Calculated results with some random noise added

Compound; Space group; System; Functional; Remark; E_bind (energy released on pairing) for F_O^{+1} + H_i^{+1} → (F_O-H_i)^{+2} [eV]
tetragonal SrTiO3; I4/mcm; F on O's site next to interstitial H; approximate HSE06 hybrid DFT; "sensitive to the host's soft mode; the perfect host can distort, which the reference lacks"; 0.08